Neural-network predictions for real and hypothetical materials (not calculations).

WSnTiO₇ (space group C2, No. 5) by ML-DFT-r2SCAN → electronic permittivity by r2SCAN 5.16